Neural-network predictions for materials that may not exist (not calculations).

[ML-HSE06 with spin–orbit coupling] interface of In₀.₇₅Al₀.₂₅As with In₀.₃₁₂₅Al₀.₃₁₂₅Ga₀.₃₇₅Sb, pseudomorphic on GaAs(001) (remark: this method failed a lab check): E_v(In₀.₇₅Al₀.₂₅As) - E_v(In₀.₃₁₂₅Al₀.₃₁₂₅Ga₀.₃₇₅Sb) = -1.00 eV
[ML-HSE06 with spin–orbit coupling] Si0.6875Ge0.21875Sn0.09375/In0.125Al0.875P0.6875Sb0.3125 on GaAs(110) (remark: this method failed a lab check): E_v(Si₀.₆₈₇₅Ge₀.₂₁₈₇₅Sn₀.₀₉₃₇₅) - E_v(In₀.₁₂₅Al₀.₈₇₅P₀.₆₈₇₅Sb₀.₃₁₂₅) = 0.33 eV
[ML-HSE06 with spin–orbit coupling] GaSb/In0.0625Al0.9375As on GaSb(110) (remark: this method failed a lab check): E_v(GaSb) - E_v(In₀.₀₆₂₅Al₀.₉₃₇₅As) = 0.85 eV
[ML-HSE06 with spin–orbit coupling] InAs0.3125P0.6875/In0.875Al0.125As0.1875P0.8125 on In0.25Ga0.75As(001) (remark: this method failed a lab check): E_v(InAs₀.₃₁₂₅P₀.₆₈₇₅) - E_v(In₀.₈₇₅Al₀.₁₂₅As₀.₁₈₇₅P₀.₈₁₂₅) = 0.20 eV